Approximate values from a learned model for materials that may not exist:

ML-r2SCAN run on TiRh2Ga2 [Pmmn] finished: resistivity times mean free path along best axis = 12.5 ×10⁻¹⁶ Ω m²